1. K4SeTe (P4/mmm): ML-r2SCAN hole mass 7.3 m_e
2. RbTl7V4I8Br16 (P1): ML-r²SCAN+U+rVV10 hole mass 2.45 m_e
3. K8Zr7TiS20 (Pm): ML-r²SCAN+rVV10 hole mass 0.93 m_e
4. K2MnCoF9 (P1): ML-r²SCAN+U hole mass 22.5 m_e
5. K3Mo4O13Cl·3H2O (#2): ML-r2SCAN hole mass 21.4 m_e
6. Sn2Sr3 (#96): ML-r2SCAN hole mass 1.41 m_e
7. MoVSr2O6 (#65): ML-r²SCAN+U hole mass 1.68 m_e
8. KRb2SbF6 (#225): ML-r2SCAN hole mass 4.1 m_e
9. WMnZr3K2N8 (#2): ML-r2SCAN hole mass 1.69 m_e
10. Ba2Al(OH)6Br·2H2O (#2): ML-r²SCAN+rVV10 hole mass 10.4 m_e
11. ZrK2Se3 (#63): ML-r²SCAN+rVV10 hole mass 0.61 m_e
12. Sr3InRu2O9 (P21/c): ML-r2SCAN hole mass 6.5 m_e
13. AuYCaTe3 (#11): ML-r²SCAN+rVV10 hole mass 0.46 m_e
14. C14H14NiN10 (#14): ML-r²SCAN+rVV10 hole mass 7.5 m_e
15. Cs2AgSbCl6 (Fm-3m): ML-r²SCAN+rVV10 hole mass 0.42 m_e
16. Sr3TeS2 (#164): ML-r²SCAN+rVV10 hole mass 0.76 m_e